{"compound": "amorphous SnO₂/Ga₂O₃-doped ZnO (10.4 mol% SnO₂ and 3.6 mol% Ga₂O₃)", "method": "ML-r2SCAN+rVV10", "remark": "a learned potential made the glass", "energy of formation from the elements [eV atom⁻¹]": -1.61}
{"compound": "a-Al₂O₃-SiO₂-La₂O₃ (molar ratio 55.9:30.5:13.6)", "method": "ML-r2SCAN+rVV10", "remark": "a learned potential made the glass", "energy of formation from the elements [eV atom⁻¹]": -3.28}
{"compound": "a-Sr₀.₈₁Ta₀.₁₉O₀.₃₇N₀.₆₁", "method": "ML-r2SCAN+rVV10", "remark": "a learned potential made the glass", "energy of formation from the elements [eV atom⁻¹]": -1.91}
{"compound": "amorphous Hf52Mo48 oxynitride with 70% N", "method": "ML-r2SCAN+rVV10", "remark": "a learned potential made the glass", "energy of formation from the elements [eV atom⁻¹]": -1.78}